crystal & space group & case & method & remark & result \\
\hline
Al0.8125Ga0.1875As0.0625Sb0.9375/In0.125Al0.875As0.125Sb0.875 heterojunction, pseudomorphic on GaSb(110) & - & - & ML-HSE06 + SOC & this method failed a lab check & electron barrier from the first layer into the second -0.02 eV \\
(104)-oriented S8Sc3Y4 surface & P-4m2 & - & ML-GGA-PBEsol & - & surface energy 0.68 J/m² \\
InxGa1−xAs (x = 0.75)/In0.3125Ga0.6875As0.3125Sb0.6875 heterojunction, pseudomorphic on GaSb(001) & - & - & ML-HSE06 + SOC & this method failed a lab check & electron barrier from the first layer into the second 0.48 eV \\
(TiO2)0.606(MgO)0.33(Ta2O5)0.064 glass & - & - & ML-r2SCAN with HSE06's shift & a learned potential made the glass; this method failed a lab check & predicted Tauc gap 4.24 eV \\
AsPSnZn & R3m & - & ML-r²SCAN & - & shear modulus 36.3 GPa \\
SnTa3V4 & P4/mmm & neutral Ta-site vacancy (v_Ta), at the Ta-rich extreme & ML-r²SCAN & - & defect formation energy 2.76 eV \\
Ti3Au on top of CdSe(10-10) & - & - & ML-r²SCAN & - & interface energy -0.02 J/m² \\
(HfO2)0.58(SiO2)0.284(B2O3)0.136 glass & - & - & ML-r2SCAN+rVV10 & a learned potential made the glass & formation energy -3.24 eV/atom \\
Nb3Ge(100)/Dy(0001) interface & - & - & ML-r2SCAN+rVV10 & this method failed a lab check & work of separation 3.13 J/m² \\
TaN-ended TaN(11−21) (ε-TaN structure)/Pt(001) interface & - & - & ML-r2SCAN+rVV10 & this method failed a lab check & work of separation 4.12 J/m² \\
amorphous 52.7HfO$_2$·39.8SnO$_2$·7.5Al$_2$O$_3$ & - & - & ML-r2SCAN with HSE06's shift & a learned potential made the glass; this method failed a lab check & predicted Tauc gap 3.99 eV \\
AlRu/HfSiO4 stack & - & - & ML-r²SCAN & a learned potential made the glass & unrelaxed work of separation 1.36 J/m² \\